Surrogate-model predictions

P63/mmc Pm(0001) on P-3m1 Ge2Sb2Te5(0001) / estimated r²SCAN+rVV10 (remark: this method failed a lab check: work of separation) / work of separation 1.9 J/m²
Fm-3m ScSe(100) on Pnnm Pd2B(010) / estimated r²SCAN+rVV10 / work of separation 1.91 J/m²
Fm-3m Ir(100) on Fm-3m CdF2(110) / estimated r²SCAN+rVV10 (remark: this method failed a lab check: work of separation) / work of separation 1.17 J/m²
YGe (001) on cubic GeTe (100) / estimated r²SCAN+rVV10 (remark: this method failed a lab check: work of separation) / work of separation 1.24 J/m²
Pm-3m LaCd(100) on Pm-3m KMgH3(100) / estimated r²SCAN+rVV10 (remark: this method failed a lab check: work of separation) / work of separation 0.58 J/m²
In (101) on BaCu$_2$O$_2$ (001) / estimated r²SCAN+rVV10 (remark: this method failed a lab check: work of separation) / work of separation 1.15 J/m²
La(111) on B2O3(01−11) (trigonal boria structure) / estimated r²SCAN+rVV10 (remark: this method failed a lab check: a work of adhesion's change between two substrates) / work of separation 0.84 J/m²
AlTi$_4$N$_3$ (0001) on InS (010) / estimated r²SCAN+rVV10 (remark: this method failed a lab check: work of separation) / work of separation 3.86 J/m²
Hf$_3$Te$_2$ (001) on hexagonal YSi$_2$ (10$\bar{1}$1) / estimated r²SCAN+rVV10 / work of separation 0.45 J/m²
ThN (100) on SrMg$_2$N$_2$ (10$\bar{1}$1) / estimated r²SCAN+rVV10 (remark: this method failed a lab check: work of separation) / work of separation 1.5 J/m²
Ca (111) on BaCO$_3$ (100) / estimated r²SCAN+rVV10 (remark: this method failed a lab check: work of separation) / work of separation 0.76 J/m²
W$_2$B (001) on CaHBr (001) / estimated r²SCAN+rVV10 (remark: this method failed a lab check: work of separation) / work of separation 0.4 J/m²
Ac (111) on Mn$_2$Au (001) / estimated r²SCAN+rVV10 / work of separation 2.36 J/m²
Ru (10$\bar{1}$0) on Sr$_2$PdO$_3$ (001) / estimated r²SCAN+rVV10 (remark: this method failed a lab check: work of separation) / work of separation 1.32 J/m²
TiAl (101)/rutile-structured ZnF$_2$ (100) / estimated r²SCAN+rVV10 (remark: this method has passed no lab check, and failed one on pairs that react) / work of separation 2.08 J/m²
TbAs (100) on YRh$_2$ (100) / estimated r²SCAN+rVV10 / work of separation 2.37 J/m²
Ag(001) on NiSi2(111) (fluorite structure) / estimated r²SCAN+rVV10 (remark: this method has passed no lab check, and failed one on pairs that react) / work of separation 2.08 J/m²
Pd (100) on Os (10$\bar{1}$1) / estimated r²SCAN+rVV10 / work of separation 5.07 J/m²
AgInS$_2$ (110) on AgGaSe$_2$ (110) / estimated r²SCAN+rVV10 / work of separation 1 J/m²
I4/mcm TiSb2(110) on R32 Ni3S2(01-12) / estimated r²SCAN+rVV10 / work of separation 2.38 J/m²
Al (100) on Ni$_2$B (101) / estimated r²SCAN+rVV10 / work of separation 3.98 J/m²
P-31m SrSb2O6(10-12) on Fm-3m PbTe(100) / estimated r²SCAN+rVV10 / work of separation 0.58 J/m²
P6/mmm FeSn(10-10) on Pnnm FeAs2(001) / estimated r²SCAN+rVV10 (remark: this method failed a lab check: work of separation) / work of separation 1.91 J/m²
YPt$_2$ (110) on WS$_2$ (0001) / estimated r²SCAN+rVV10 (remark: this method failed a lab check: work of separation) / work of separation 1.34 J/m²